Machine-learning estimates, not calculations

formula	method	remark	work of separation [J/m²]
LaTaO4(100) deposited on RbLaO2(10-14)	ML-r²SCAN+rVV10	-	1.1
F-43m GaP(110) on Pmmm KAuO2(011)	ML-r²SCAN+rVV10	-	0.7
Li(110) on C(111) (diamond structure)	ML-r²SCAN+rVV10	this method failed its lab check	1.5
La(111)–NiSi(111) (MnP type) interface	ML-r²SCAN+rVV10	this method has passed no lab check, and failed one on pairs that react	3
CaHI(001) deposited on SrN6(011)	ML-r²SCAN+rVV10	-	0.2
Nb(110)–Li2O(111) (antifluorite type) interface	ML-r²SCAN+rVV10	this method failed a lab check: a work of adhesion's change between two substrates	0.7
MnPt(001) deposited on PtTe(0001)	ML-r²SCAN+rVV10	-	1.9
Ba3In2O6(001) deposited on BaNb2O6(010)	ML-r²SCAN+rVV10	-	0.5
Li(100) deposited on Ir(110)	ML-r²SCAN+rVV10	-	3.7
Fm-3m Pd(110) on P21/c Pt5Se4(001)	ML-r²SCAN+rVV10	-	2.2
Ti3AlN(100) deposited on PbS(100)	ML-r²SCAN+rVV10	this method failed a lab check: work of separation	2.1
PtCoO2(11-20) deposited on Sm(0001)	ML-r²SCAN+rVV10	-	4.5
Im-3m Mo(110) on F-43m NiMnSb(100)	ML-r²SCAN+rVV10	-	3.7
InGaN2(010) [wurtzite (10-10)] deposited on LaRhO3(110)	ML-r²SCAN+rVV10	-	2.1
ZrTe5(010) deposited on Nb3Au(100)	ML-r²SCAN+rVV10	-	2
FeAl3Si2(001) deposited on WB(001)	ML-r²SCAN+rVV10	-	3.2
Mg(10-10) deposited on Sn(110)	ML-r²SCAN+rVV10	-	1.3
Th(111) deposited on Ag3Sn(001)	ML-r²SCAN+rVV10	-	2.4
Cu(001)–CaZrO3(001) (orthorhombic perovskite type) interface	ML-r²SCAN+rVV10	this method failed a lab check: a work of adhesion's change between two substrates	1.1
K2SiF6(111) deposited on SiSe2(100)	ML-r²SCAN+rVV10	-	0.1
NiSb(10-10) deposited on BaCu2S2(100)	ML-r²SCAN+rVV10	this method failed a lab check: work of separation	1.4
Cu15Si4(110) deposited on Ag2O(110)	ML-r²SCAN+rVV10	this method failed a lab check: work of separation	2.3
P63/mmc MnBi(10-10) on Pm-3m Sc3InN(110)	ML-r²SCAN+rVV10	-	1.9
Pt(111) on SrMoO4(112) (scheelite structure)	ML-r²SCAN+rVV10	this method failed a lab check: a work of adhesion's change between two substrates	0.8